Estimated by a model fitted to DFT

Within ML-r²SCAN+rVV10, FeCo(110) grown on orthorhombic CsPbBr₃(010) (remark: this method failed a lab check: work of separation) is found to have a work of separation of 1.1 J/m².